These calculated values have been blurred a little, so none is exact.

The approximate HSE06 value of the solute energy measured from the principal interface site (substitutional for P, third In0.5Ga0.5P atomic plane) for the In0.5Al0.5P/In0.5Ga0.5P(001) heterojunction with an interfacial Te_P defect (1.55·10¹⁴ at./cm²) is about 0.0 eV.
The energy on the In site in the first atomic layer of In0.5Ga0.5P relative to the main interface site that approximate HSE06 assigns to the Si-for-Ga or Si-for-In substitution at the heterointerface of In0.5Ga0.5P on (001)-oriented GaAs (1.56·10¹⁴ at./cm²) is about -0.04 eV.
Modelling Fe in place of Ga or In at the interface of In0.5Ga0.5As on InP(001) (1.43×10¹⁴ per cm²) with approximate r²SCAN, one finds that the solute energy measured from the principal interface site (substitutional for In, third InP atomic plane) is about -0.03 eV.
Turning to Cl as an interstitial at the interface of Ge on Si(001) (1.69×10¹⁴ per cm²) (remark: another sort of site lies lower), the approximate r²SCAN E(Ge site, interior of Ge) − E(main interface site) amounts to -0.59 eV.
Approximate HSE06 E(Ge site, interior of Ge) − E(main interface site) for substitutional B on Ge or Si sites at the Ge/Si(001) interface (1.69·10¹⁴ at./cm²): -0.1 eV.
Note on substitutional Be on the Ge site at the GaAs/Ge(001) interface (1.55·10¹⁴ at./cm²): relative energy (Ge site in the 7th atomic layer of Ge vs. main interface site) with approximate r²SCAN is 0.5 eV.
Within approximate HSE06, the energy difference, bulk interstitial in In0.5Ga0.5As minus principal interface site for an interstitial copper atom at the interface of In0.5Al0.5As grown on (001)-oriented In0.5Ga0.5As (1.44·10¹⁴ at./cm²) comes to -0.09 eV.
This section concerns the Bi-for-As or Bi-for-P substitution at the heterointerface of In0.5Al0.5As on (001)-oriented InP (1.43·10¹⁴ at./cm²), whose E(P site, 4th atomic layer of InP) − E(main interface site) in approximate r²SCAN is 0.0 eV.
